Machine-learning estimates for real and hypothetical materials (not calculations).

* Ba4MgSi2N6 in Fddd, O on N's site, in the growth that favours it most: ML-r2SCAN with HSE06 band edges (remark: further charges may be stable) formation energy for E$_{F}$ in the middle of the band gap 0.09 eV
* stannite-type InZn$_{2}$CuSe$_{4}$, Mg$_\text{In}$ defect, in the growth that favours it most: ML-r2SCAN with HSE06 band edges (remark: further charges may be stable) formation energy for E$_{F}$ in the middle of the band gap 0.26 eV